Surrogate-model predictions for possibly hypothetical materials (not simulated directly):

## NiAl3SiAs5 (R3m)
ML-r2SCAN results
spin polarization ratio at the Fermi energy (absolute value): 2.9 %

## SrY3Mg2Ru2 (Pnma)
ML-r2SCAN results
ρ0 × λ: 28.3 ×10⁻¹⁶ Ω m²

## Dy2Os3Ge5 (C2/c)
ML-r2SCAN results
(ρλ)_max (worst transport axis): 137 ×10⁻¹⁶ Ω m²

## Si6Ga5 (P63/mmc)
ML-r2SCAN results
B/G ratio: 1.94

## YScSi2 (Fm-3m)
ML-r2SCAN results
absorption cross section per particle volume (C_abs/V) for a small sphere immersed in water, 700 to 1350 nm: 5.51 μm²/μm³

## Ta2Au (P4/nmm)
ML-r2SCAN results
real part ε1 of the complex permittivity for 633 nm light: 4.6

## Sc3Rh4In (Cmmm)
ML-r2SCAN results
ρ0 × λ: 35.6 ×10⁻¹⁶ Ω m²

## ScAl8Ga7P16 (P1), V_P center, in the growth that favours it most
ML-r2SCAN+rVV10 with HSE06 band edges results
remark: further charges may be stable
ΔEf(q = -1) with the Fermi energy at the VBM: 4.26 eV

## WPt2Ag (P-1)
ML-r2SCAN results
resistivity scaling figure of merit ρλ for the best axis: 8.2 ×10⁻¹⁶ Ω m²

## LaScBi2Te2Se2 (P-1)
ML-r2SCAN+rVV10 results
lowest unscreened intraband plasma energy over electric-field directions: 0.81 eV

## Zr2Mn3Ni3Ge4O18 (P2/m)
ML-r2SCAN+U shifted to the HSE06 gap results
birefringence value (Δn) at λ = 589 nm: 0.035

## K2Sm6TiSiO14 (Pm)
ML-r2SCAN results
phonon contribution to the Helmholtz free energy (T = 600 K): -68 meV per atom